ML-HSE06+SOC gives an In$_{0.75}$Ga$_{0.25}$As$_{0.4375}$P$_{0.5625}$/In$_{0.0625}$Al$_{0.5625}$Ga$_{0.375}$As$_{0.4375}$Sb$_{0.5625}$ heterostructure, pseudomorphic on GaAs(001) (remark: this method failed a lab check) a hole barrier from the first layer into the second of -0.58 eV. ML-HSE06+SOC predicts that a SiSn (Sn fraction 0.0625)/Sn heterostructure, pseudomorphic on Si$_{0.25}$Sn$_{0.75}$(001) (remark: this method failed a lab check) has a hole barrier from the first layer into the second of -0.12 eV.